Estimates, from a fitted model

For each compound: ML-estimated volume per atom [Å³ per atom]; ML-estimated Young's modulus [GPa]
GdTi₁₃ intermetallic is 18.42 112
Bi₃MnLi₃Ba₅Se₁₂ is 28.1 52
MnSiH₁₂O₆F₆ is 9.33 32.6
Cd4P3C3N3O13 is 12.79 61
LiPGeO₅ (C2/c, no. 15) is 10.42 154
Cr2TeF14 is 13.50 30.4
Nb3TlVH11 is 8.67 88
BaTeP2O8 is 14.49 65